Properties predicted by machine learning

At the ML-r2SCAN level, a dilute Te solute in Ta in Im-3m shows an E_sol relative to the pure solute element of 0.2 eV.

At the ML-r2SCAN level, a dilute Sn dopant in strontium (Sr) in P6₃/mmc shows an E_sol relative to the pure solute element of -1.3 eV.

According to ML-r2SCAN, a dilute Ca solute in Cr in Im-3m has an E_sol relative to the pure solute element of 3.7 eV.

According to ML-r2SCAN, a dilute Sn solute in Mo in Im-3m has an E_sol relative to the pure solute element of 0.6 eV.

At the ML-r2SCAN+rVV10 level, a dilute Ti dopant in phosphorus (P) in R-3m shows an E_sol relative to the pure solute element of -0.7 eV.

According to ML-r2SCAN, a dilute Pd dopant in tin (Sn) in Fm-3m has an E_sol relative to the pure solute element of -0.4 eV.

According to ML-r2SCAN, a dilute Ga dopant in body-centered cubic tungsten has an E_sol relative to the pure solute element of 0.7 eV.

At the ML-r2SCAN level, a dilute Mn dopant in tellurium (Te) in Fm-3m shows an E_sol relative to the pure solute element of -1.0 eV.

According to ML-r2SCAN, a dilute Hf dopant in titanium (Ti) in P6₃/mmc has an E_sol relative to the pure solute element of 0.2 eV.

According to ML-r2SCAN, a dilute Ca dopant in fcc palladium has an E_sol relative to the pure solute element of -1.9 eV.

At the ML-r2SCAN level, a dilute Cu dopant in hafnium (Hf) in P6/mmm shows an E_sol relative to the pure solute element of 0.7 eV.